For comparison, Ni0.1646Cu8.0644Pd1.625Ge3.146 (space group #176) has an ML-estimated c lattice parameter of 5.50 Å.